Crystal; Symmetry; Case; Method; Remark; Result
GaSb/InₓAl₁₋ₓAs (x = 0.0625) interface on GaAs(001); -; -; ML-HSE06 + SOC; this method failed a lab check; electron barrier from the first layer into the second -0.05 eV
F4̄3m ZnTe(110)/Pnma CaZrO₃(010) heterointerface; -; -; ML-r2SCAN+rVV10 with HSE06 band edges; -; valence offset (film less substrate) 2.76 eV
monoclinic KSi₂P₃; C2/c, No. 15; Al-for-Si substitution (Al(Si)); an ML model of the study of a defect (r2SCAN, against HSE06's band edges); further charges may be stable; defect's formation energy in mid-gap, under the growth that favours it 0.56 eV
triclinic Pd(AsF₆)₂(0 1 0); P1̄, No. 2; from the bulk band edges; ML-HSE06 hybrid DFT; -; ionization potential 11.28 eV